About these data: all values are estimated by a machine-learned model of the named method and are neither calculated nor measured. Some random noise has been added.

ML-estimated r2SCAN+rVV10 relaxed interfacial work of separation for an overlayer of AgMg(110) on Si-terminated Ti3SiC2(0001) (312 MAX structure) with sulfur at an areal density of 5.6 nm^-2 at the buried interface (remark: this method has passed no lab check, and failed one on pairs that react): about 1.14 J/m².
Note on RuAl(110) on YOF(0001) (rhombohedral oxyfluoride structure) with sulfur impurities at 3.0e14 cm⁻² between them (remark: this method failed a lab check: a work of adhesion's change between two substrates): impurity-modified work of separation with ML-estimated r2SCAN+rVV10 is 0.3 J/m².
The ML-estimated r2SCAN+rVV10 data give the work of separation (relaxed separated slabs minus the joined interface, per unit area, with the impurity on its preferred side) for Pt(001) on Li2O(110) (antifluorite structure) with 0.25 ML of oxygen trapped beneath the film (remark: this method failed a lab check: a work of adhesion's change between two substrates) as 1.5 J/m².
The ML-estimated DFT-r2SCAN value of the relaxed work of separation (cost per unit area of detaching the film, with the impurity on the more favourable face) for the Au(001)/Ni2B(112) (CuAl2 structure) interface with a sheet density of 1.3e15 oxygen atoms per cm² (remark: not checked against measurements) is 0.3 J/m².
For the separation energy per unit area (after relaxation, impurity kept on the side that minimizes the energy) of Mg(0001) in contact with Ti-terminated Ti2GaC(0001) (211 MAX structure) across an interface containing 8.8e14 chlorine atoms per square centimetre (remark: this method has passed no lab check, and failed one on pairs that react), ML-estimated r2SCAN+rVV10 yields about 0.45 J/m².
With exchange and correlation described by ML-estimated DFT-r2SCAN, the relaxed work of adhesion for CoAl(110)/LiAlO2(100) (γ-LiAlO2 structure) with hydrogen at 0.39 monolayer coverage between film and substrate (remark: not checked against measurements) is 0.2 J/m².
Note on Ni(111) in contact with VN(110) (rock salt structure) across an interface containing 11.8 atoms of hydrogen per square nanometre (remark: this method has passed no lab check, and failed one on pairs that react): separation energy per unit area (after relaxation, impurity kept on the side that minimizes the energy) with ML-estimated r2SCAN+rVV10 is 2.0 J/m².
According to ML-estimated r2SCAN+rVV10, the work of separation for the TiN(001)-on-WC-terminated W2C(110) (ζ-Fe2N structure) interface carrying boron at a coverage of 0.33 ML (remark: this method has passed no lab check, and failed one on pairs that react) equals about 2.3 J/m².
We consider V-terminated V3Si(001) (A15 structure) coated with W(110), with hydrogen at 10.3 atoms per nm² at the boundary (remark: this method has passed no lab check, and failed one on pairs that react), for which the ML-estimated r2SCAN+rVV10 work of separation after relaxation is 3.7 J/m².
The ML-estimated r2SCAN+rVV10 data give the work of separation (relaxed, with the impurity staying on whichever surface gives the lower energy) for the interface between Al3Sc(111) and VSi-terminated V3Si(001) (A15 structure) containing 0.65 ML of hydrogen (remark: this method has passed no lab check, and failed one on pairs that react) as 2.3 J/m².
The ML-estimated r2SCAN+rVV10 relaxed separation energy per unit area for an interface holding 0.42 ML of fluorine between Y(0001) and TaN(10-11) (ε-TaN structure) (remark: this method has passed no lab check, and failed one on pairs that react) is 2.8 J/m².
